Calculated results with some random noise added

Task: estimate the approximate HSE06 result for Cu_int with charge +2 in HfO2 (polar orthorhombic, unpaired electrons: 1).
Answer: hopping barrier for long-range diffusion (along [0 0 1]) 1.91 eV

Task: estimate the approximate HSE06 result for interstitial zinc diffusion in HfZrO4 (Pc) (ordered ferroelectric, charge +2).
Answer: energy barrier for diffusion (excluding formation) (along [1 0 0]) 1.61 eV

Task: estimate the approximate HSE06 result for a single C atom replacing O as a nearest neighbour of a single H interstitial in α-Al2O3 (R-3c).
Answer: ε(0/-1) − E_V 4.28 eV

Task: estimate the approximate HSE06 result for an interstitial O atom immediately neighbouring the N interstitial in 4H-SiC (P63mc) (remark: N_i–O_i can rearrange into a lower defect; the host may rearrange around N_i–O_i(+1)).
Answer: transition level for +1/-1 relative to the VBM 1.47 eV

Q: What does approximate HSE06 give for the P_Si-Sn_Si complex in α-quartz SiO2 (P3221) (remark: the host may rearrange around P_Si–Sn_Si(-1))?
A: The fixed-charge binding energy for P_Si(-1) + Sn_Si(0) → P_Si–Sn_Si(-1) is 2.4 eV.